Estimates for ideal, clean interfaces

| formula | theory | remark | result |
|---|---|---|---|
| cubic PdCu3(110) on top of orthorhombic RuB2(100) | ML-r2SCAN+rVV10 | - | work per unit area to separate the interface into two free surfaces 3.63 J m⁻² |
| hexagonal Zr(10-11) on top of bcc Na(110) | ML-r2SCAN+rVV10 | - | work per unit area to separate the interface into two free surfaces 1.23 J m⁻² |
| hexagonal Zr(0001) on top of rhombohedral LaAlO3(0001) | ML-r2SCAN+rVV10 | this method failed a lab check: work of separation | work per unit area to separate the interface into two free surfaces 2.08 J m⁻² |
| tetragonal Hf2Ge(112) on top of anti-Ruddlesden-Popper Ca4P2O(101) | ML-r2SCAN+rVV10 | this method failed a lab check: work of separation | work per unit area to separate the interface into two free surfaces 1.47 J m⁻² |
| orthorhombic BaSiO3(001) on top of hexagonal InN(11-20) | ML-r2SCAN+rVV10 | - | work per unit area to separate the interface into two free surfaces 0.81 J m⁻² |
| WC-type ZrTe(11-20) on top of orthorhombic YF3(101) | ML-r2SCAN+rVV10 | this method failed a lab check: work of separation | work per unit area to separate the interface into two free surfaces 0.61 J m⁻² |
| hexagonal BN(0001) on top of α-SeO2(100) | ML-r2SCAN+rVV10 | - | work per unit area to separate the interface into two free surfaces 0.25 J m⁻² |
| orthorhombic ZrGe2(010) on top of cubic MgAg(100) | ML-r2SCAN+rVV10 | - | work per unit area to separate the interface into two free surfaces 2.14 J m⁻² |
| PbFCl-type LaSF(001) on top of cubic PbS(100) | ML-r2SCAN+rVV10 | - | work per unit area to separate the interface into two free surfaces 1.13 J m⁻² |
| orthorhombic Cr3C2(100) on top of perovskite Ti3AlN(110) | ML-r2SCAN+rVV10 | - | work per unit area to separate the interface into two free surfaces 4.98 J m⁻² |
| hexagonal MoC(10-10) on top of tetragonal ScVO4(110) | ML-r2SCAN+rVV10 | this method failed a lab check: work of separation | work per unit area to separate the interface into two free surfaces 0.74 J m⁻² |
| cubic Li2Se(111) on top of rhombohedral Bi2Te2S(0001) | ML-r2SCAN+rVV10 | - | work per unit area to separate the interface into two free surfaces 0.35 J m⁻² |
| cubic CoAl(110) on top of rhombohedral KErTe2(10-14) | ML-r2SCAN+rVV10 | this method failed a lab check: work of separation | work per unit area to separate the interface into two free surfaces 1.12 J m⁻² |
| cubic NbC(100) on top of hexagonal LiO(10-12) | ML-r2SCAN+rVV10 | this method failed a lab check: work of separation | work per unit area to separate the interface into two free surfaces 3.73 J m⁻² |
| cubic Mo3Ga(110) on top of orthorhombic Sr2Nb2O7(010) | ML-r2SCAN+rVV10 | this method failed a lab check: work of separation | work per unit area to separate the interface into two free surfaces 1.82 J m⁻² |
| bcc V(110) on top of cubic PbSe(110) | ML-r2SCAN+rVV10 | this method failed a lab check: work of separation | work per unit area to separate the interface into two free surfaces 2.4 J m⁻² |
| tetragonal FePd(101) on top of monoclinic Ta2O5(110) | ML-r2SCAN+rVV10 | this method failed a lab check: work of separation | work per unit area to separate the interface into two free surfaces 1.25 J m⁻² |
| tetragonal TiAl3(112) on top of scheelite-type CaZnF4(001) | ML-r2SCAN+rVV10 | this method failed a lab check: work of separation | work per unit area to separate the interface into two free surfaces 1.14 J m⁻² |
| fluorite-type DyH2(110) on top of hexagonal Zn(0001) | ML-r2SCAN+rVV10 | - | work per unit area to separate the interface into two free surfaces 1.4 J m⁻² |
| trigonal Sc2C(01-11) on top of trigonal CaCd2P2(10-11) | ML-r2SCAN+rVV10 | this method failed a lab check: work of separation | work per unit area to separate the interface into two free surfaces 1.25 J m⁻² |
| hexagonal MnBi(10-10) on top of orthorhombic Sc2Te3(001) | ML-r2SCAN+rVV10 | this method failed a lab check: work of separation | work per unit area to separate the interface into two free surfaces 0.97 J m⁻² |
| cubic GaP(110) on top of mullite-type Bi2Al4O9(010) | ML-r2SCAN+rVV10 | - | work per unit area to separate the interface into two free surfaces 0.51 J m⁻² |
| β-MoTe2(001) on top of hexagonal NbAu2(10-10) | ML-r2SCAN+rVV10 | - | work per unit area to separate the interface into two free surfaces 1.76 J m⁻² |
| cubic SrMg(111) on top of AlB2-type YSi2(10-11) | ML-r2SCAN+rVV10 | - | work per unit area to separate the interface into two free surfaces 1.53 J m⁻² |
| Fd-3m YRh2(110) on Pnma SrRuO3(010) | ML-r2SCAN+rVV10 | - | work per unit area to separate the interface into two free surfaces 3.21 J m⁻² |
| hexagonal Pt2Ge(10-11) on top of AuCu3-type TmIn3(110) | ML-r2SCAN+rVV10 | - | work per unit area to separate the interface into two free surfaces 3.11 J m⁻² |
| La(111)/Ta2O5(110) (B-type pentoxide structure) interface | ML-r2SCAN+rVV10 | this method failed a lab check: a work of adhesion's change between two substrates | reversible work per unit area to separate the interface into two free surfaces 2.43 J m⁻² |
| cubic OsSi(100) on top of rhombohedral YOF(0001) | ML-r2SCAN+rVV10 | - | work per unit area to separate the interface into two free surfaces 0.7 J m⁻² |
| orthorhombic TiGe2(111) on top of L10 MnPt(001) | ML-r2SCAN+rVV10 | - | work per unit area to separate the interface into two free surfaces 3.08 J m⁻² |
| antiperovskite K3OI(110) on top of cubic PbS(111) | ML-r2SCAN+rVV10 | - | work per unit area to separate the interface into two free surfaces 0.94 J m⁻² |
| orthorhombic ScAlO3(100) on top of orthorhombic YAlO3(100) | ML-r2SCAN+rVV10 | - | work per unit area to separate the interface into two free surfaces 3.78 J m⁻² |
| loellingite FeAs2(010) on top of orthorhombic BaCO3(100) | ML-r2SCAN+rVV10 | - | work per unit area to separate the interface into two free surfaces 0.7 J m⁻² |